Machine-learning estimates, not calculations

Within ML-predicted r2SCAN+rVV10, ζ-Fe2N-type W2C(101)/cubic Laves phase PrMg2(111) is found to have an interface separation energy of 3.51 J m⁻².
Within ML-predicted r2SCAN+rVV10, TaN(11-20) [P-62m]/hexagonal Ti3Se4(10-10) is found to have an interface separation energy of 1.89 J m⁻².
cubic TmAu(110)/tetragonal Y2BiO2(001) was studied in ML-predicted r2SCAN+rVV10, where its interface separation energy equals 2.04 J m⁻².
orthorhombic SrHfO3(101)/orthorhombic Sr3Sn2O7(100) was studied in ML-predicted r2SCAN+rVV10, where its interface separation energy equals 2.83 J m⁻².
orthorhombic WP2(021)/6H SiC(10-10) was studied in ML-predicted r2SCAN+rVV10 (remark: this method failed a lab check: work of separation), where its interface separation energy equals 3.02 J m⁻².
Pm-3m ScPd3(100) on P63/mmc Ti2AlC(0001) was studied in ML-predicted r2SCAN+rVV10, where its interface separation energy equals 4.52 J m⁻².
Fm-3m HoTe(100) on Fm-3m Pd(100) was studied in ML-predicted r2SCAN+rVV10, where its interface separation energy equals 2.98 J m⁻².
tetragonal TiAl3(112)/face-centered cubic Pd(100) was studied in ML-predicted r2SCAN+rVV10, where its interface separation energy equals 4.6 J m⁻².
Within ML-predicted r2SCAN+rVV10, Ccce AuSn4(010) on P63/mmc Ti3SiC2(0001) is found to have an interface separation energy of 3.45 J m⁻².
hexagonal MoC(10-10)/cubic GaAs(110) was studied in ML-predicted r2SCAN+rVV10 (remark: this method failed a lab check: work of separation), where its interface separation energy equals 1.73 J m⁻².
Within ML-predicted r2SCAN+rVV10, Fm-3m Pd(110) on Pm-3m MgPd(111) is found to have an interface separation energy of 3.8 J m⁻².
trigonal MgO2H2(0001)/cubic AlAs(111)A was studied in ML-predicted r2SCAN+rVV10, where its interface separation energy equals 0.4 J m⁻².
Fd-3m HfMo2(100) on Pm-3m TmMg(100) was studied in ML-predicted r2SCAN+rVV10, where its interface separation energy equals 4.05 J m⁻².
Within ML-predicted r2SCAN+rVV10, tetragonal BaNb7O9(001)/TiO2(100) [P42/mnm] (remark: this method failed a lab check: work of separation) is found to have an interface separation energy of 1.29 J m⁻².
Within ML-predicted r2SCAN+rVV10, orthorhombic BiVO4(010)/cubic K2Pt(110) is found to have an interface separation energy of 0.79 J m⁻².
P63/mmc NbSe2(0001) on P21/c Sr2B2O5(100) was studied in ML-predicted r2SCAN+rVV10 (remark: this method failed a lab check: work of separation), where its interface separation energy equals 0.44 J m⁻².